The (010) surface plane of VRb₂I (space group Cmcm) was studied in ML-r2SCAN+rVV10, where its ionization energy equals 2.1 eV.
Within ML-r2SCAN+rVV10, SbTe₃ (space group Cmce) is found to have a plasma frequency of 8.1 eV.
Within ML-r2SCAN+rVV10 with HSE06 band edges, tetragonal RbN₃(100)/cubic GeTe(110) is found to have a band offset VBM(RbN₃) − VBM(GeTe) of -2.6 eV.
LaF₃ (space group Pnma) (T = 300 K) was studied in ML-r²SCAN, where its isotopically pure κph equals 2.9 W m-1 K-1.